Machine-learning estimates for known or invented materials (not calculations)

## SrAu2Bi in Pnma, orthorhombic, (201) surface
ML-r2SCAN results
work function: 3.60 eV

## a-Zr68Nb14B18
ML-r2SCAN results
remark: a learned potential made the glass
formation energy: -0.05 eV/atom

## CaNi7O12 in Im-3
ML-HSE06 results
estimated band gap: 0.00 eV

## amorphous Y52Si48 oxynitride with 29% N
ML-r²SCAN+rVV10 results
remark: a learned potential made the glass
formation energy: -2.88 eV/atom

## orthorhombic iron disilicide, carbon-for-silicon substitution, at the allowed chemical potentials that minimize its formation energy
ML-r²SCAN with HSE06 band edges results
remark: further charges may be stable
formation energy with Fermi level in mid gap: 3.22 eV

## KScSe2 in R-3m, rhombohedral, selenium diffusion via vacancies, path: the easiest
ML-HSE06 on a learned potential's paths results
migration barrier: 1.45 eV

## SrNb2V2O11 in R-3m, rhombohedral, neutral vacancy on the vanadium sublattice, μ_V at the V-rich limit
ML-r2SCAN results
formation energy: 12.41 eV

## 1L-MoSSe (Se side down)/NbS2 interface
ML-r²SCAN+rVV10 results
unrelaxed work of separation: 0.36 J/m²

## non-crystalline In25Ge17Se58
ML-r²SCAN+rVV10 results
remark: a learned potential made the glass
density: 5.18 g/cm³

## Cs2K2Rb2CuSb4 in P-1, triclinic
ML-r²SCAN+rVV10 results
estimated band gap: 0.59 eV

## Y2HgF8 in C2/m, monoclinic, (010) surface, from the bulk band edges
ML-r²SCAN+U results
ionization energy: 8.67 eV

## RbF in P6522
ML-r2SCAN results
electronic permittivity: 2.07

## Li5TaMo5Se8 in P1
ML-DD-RSH-CAM with spin-orbit coupling results
estimated band gap: 1.61 eV

## Hf3Pd2AuAl3 in P-62m, hexagonal
ML-r2SCAN results
estimated band gap: 0.00 eV

## NbH2/ZnO(0001) stack
ML-r²SCAN with HSE06 band edges results
remark: this method failed a lab check
electron barrier: -0.15 eV

## In(101) deposited on LiCl(110) (rock salt type)
ML-r²SCAN+rVV10 results
remark: this method failed a lab check
work of separation: 0.30 J/m²

## non-crystalline Si24C76 (2.531 g/cm3)
ML-r²SCAN+rVV10 results
remark: a learned potential made the glass
Young's modulus: 242 GPa

## 1L-Bi2Se3/Ru(0001) interface
ML-r²SCAN+rVV10 with HSE06 band edges results
remark: this method failed a lab check
electron barrier: -0.78 eV

## YGa2/AlGaN2(000-1) stack
ML-r²SCAN with HSE06 band edges results
remark: this method failed a lab check
electron barrier: 1.70 eV

## Al2SnO5 in P21/c, monoclinic, oxygen self-interstitial
ML-HSE06 results
remark: further charges may be stable
transition level above valence band (0/-1): 2.72 eV

## a-Fe67Y13Hf8Si12
ML-r2SCAN results
remark: a learned potential made the glass
density: 7.30 g/cm³

## Pb2ZrTiO6 in P4mm, (100) surface
ML-r2SCAN results
ionization energy: 5.56 eV

## MnRh8Pt2 in C2/m, monoclinic
ML-r2SCAN results
formation energy: -0.09 eV per atom

## Zr4Ga11Sn2P2Au in P4/mmm, tetragonal
ML-PBEsol + SOC results
phonon-limited resistivity at 300 K: 25.6 μΩ cm

## non-crystalline 35.8B2O3·26.8Al2O3·37.4SiO2
ML-r²SCAN+rVV10 results
remark: a learned potential made the glass
density: 2.25 g/cm³

## non-crystalline Zr28Te57Se5S10
ML-r²SCAN+rVV10 results
remark: a learned potential made the glass
formation energy: -0.63 eV/atom

## Rb2NaCrO4 in P21
ML-r²SCAN+U results
electron effective mass: 16.0 electron masses

## PbTi0.5Sn0.5O3/Ca0.5Ba0.5HfO3 interface, strained to LSAT (001)
an ML model of a dielectric-dependent hybrid + SOC results
remark: this method failed a lab check
hole barrier from the first layer into the second: 1.20 eV

## carbon in molybdenum at 900 K
ML-r2SCAN results
free energy of segregation to grain boundaries: -2.19 eV

## amorphous Mg62Si38 oxynitride with 36% N
ML-HSE06 results
remark: a learned potential made the glass
estimated gap with tail states: 3.83 eV

## TcMoN in P4/nmm, (001) surface
an ML model of the study of adsorption in HSE06 (starting from r²SCAN's structures) results
adsorption energy of Cl by HSE06: -1.13 eV

## Ti3La on amorphous ZrO2 with 2 O/nm² between them
ML-r2SCAN results
remark: a learned potential made the glass
unrelaxed work of separation: 4.10 J/m²